Learned estimates of DFT results (not first-principles results).

TiCuGa in P-6m2, (21-30) surface / ML-r2SCAN / work function Φ 4.48 eV
MnCo3Cu3Mo2O12 in P-1 / ML-r²SCAN+U / valence-band hole effective mass 6.3 mₑ
F5OV2 in P1 / ML-r²SCAN+U (remark: without LO-TO splitting) / highest-frequency Γ mode without LO–TO splitting 797 cm⁻¹
MnIn4As4S in R3m / ML-r²SCAN+rVV10 (remark: without LO-TO splitting) / highest-frequency Γ mode without LO–TO splitting 283 cm⁻¹
K4S3 (100) surface in P21/c, from the bulk band edges / ML-r²SCAN+rVV10 / ionization potential 2.93 eV
Ta2Si in Immm / ML-r2SCAN / G-modulus 109 GPa
Si5GePtSe7 in C2/c, (101) surface / ML-r²SCAN+rVV10 / ionization potential 5.26 eV
AlBe4C2N in P63mc / ML-r²SCAN+rVV10 / ΔH_f -0.51 eV atom⁻¹